Surrogate-model predictions

orthorhombic NiGe(101)/monoclinic Ni3Sn4(100) interface by ML-r2SCAN+rVV10 → interfacial work of separation 2.9 J/m^2
rhombohedral AlF3(11-20)/cubic RbBr(110) interface by ML-r2SCAN+rVV10 → interfacial work of separation 0.39 J/m^2